These calculated values have been blurred a little, so none is exact

formula	space group	system	method	remark	result
B1 MgO	-	empty Mg lattice site paired with Li on the Mg sublattice at nearest-neighbour distance	approximate HSE06	the host may rearrange around Li_Mg–v_Mg(+1)	charge-conserving binding energy for Li_Mg(0) + v_Mg(+1) → Li_Mg–v_Mg(+1) 1.08 eV
bulk hexagonal BN	-	S on N moving with a neighbouring V_N [+2]	approximate r2SCAN	The guest and the vacancy have formal charges of one sign, so they may repel, and be kept together only by the definition; At the highest saddle the closed shell isn't the lowest electronic state	migration barrier (in all three dimensions) 4.95 eV
monoclinic ZrO2	P21/c	first-neighbour pair formed by an empty O lattice site and Nb substituting for Zr	approximate HSE06	-	ε(+3/+2) referenced to the valence band edge 3.11 eV
diamond	-	vacancy left by a missing C atom directly beside the Sn-on-C substitution	approximate HSE06	-	transition level above valence band (0/-1) 2.32 eV
rutile SnO2	-	first-neighbour pair formed by a vacancy on the Sn sublattice and the Sb-on-Sn substitution	approximate HSE06	the host may rearrange around Sb_Sn–v_Sn(0); Sb_Sn–v_Sn can rearrange into a lower defect; the host may rearrange around v_Sn(-1); v_Sn can rearrange into a lower defect	binding energy (positive if they attract) (Sb_Sn(+1) + v_Sn(-1) → Sb_Sn–v_Sn(0)) 1.05 eV
cubic Y2O3	Ia-3	first-neighbour pair formed by a single Si atom replacing Y and a vacancy on the O sublattice	approximate HSE06	-	thermodynamic -1/-3 level above the valence band 4.96 eV
Si2N2O	-	B in interstitial configuration carrying total charge -1, orthorhombic	approximate HSE06	-	diffusion barrier (within the (0 0 1) plane) 3.8 eV
zinc-blende InP	F-43m	O_P-V_In pair	approximate HSE06	O_P–v_In(+2) can rearrange into a lower defect; O_P–v_In can rearrange into a lower defect; the host may rearrange around O_P–v_In(+2); v_In(0) can rearrange into a lower defect; the host may rearrange around v_In(0); v_In can rearrange into a lower defect	fixed-charge binding energy for O_P(+1) + v_In(0) + h⁺ → O_P–v_In(+2) 1.34 eV
HfZrO4	Pc	O_i defect immediately neighbouring the O interstitial, an ordered alloy	approximate HSE06	the host may rearrange around O_i(+2)	binding energy of the +2 complex 0.34 eV
diamond cubic Si	-	complex of a C_i interstitial and interstitial H	approximate HSE06	-	binding energy (positive if they attract) (C_i(0) + H_i(+1) → C_i–H_i(+1)) 2.05 eV
GaN	P63mc	S hopping via vacancies, wurtzite, on N's site, paired with a vacancy of N, charge +2	approximate r2SCAN	The guest and the vacancy have formal charges of one sign, so they may repel, and be kept together only by the definition	energy barrier for diffusion (excluding formation) (within the (0 0 1) plane) 4.4 eV
polar orthorhombic HfO2	-	C on the O site next to La in place of one Hf atom	approximate HSE06	-	energy of the 0/-1 transition above the valence band top 3.53 eV
zircon-type HfSiO4	-	F in place of one O atom paired with a F atom occupying an O site	approximate HSE06	the host may rearrange around F_O–F_O(-2); the host may rearrange around F_O(-1)	energy lowering upon pairing, F_O(-1) + F_O(-1) → F_O–F_O(-2) -0.43 eV
zincite (ZnO)	-	F on O's site next to Sn on Zn's site	approximate HSE06	-	defect-pair binding energy for F_O(+1) + Sn_Zn(+2) → F_O–Sn_Zn(+3) -1.12 eV
α-quartz SiO2	-	nearest-neighbour configuration of an interstitial F atom and Ge at a site normally held by Si	approximate HSE06	Ge_Si–F_i can rearrange into a lower defect; F_i can rearrange into a lower defect	E_B (neutral) -0.14 eV
zinc-blende CdTe	-	Ag_Cd substitution next to a vacant Cd site	approximate HSE06	Ag_Cd–v_Cd can rearrange into a lower defect	pair binding energy for a Fermi level at the valence band's top 0.45 eV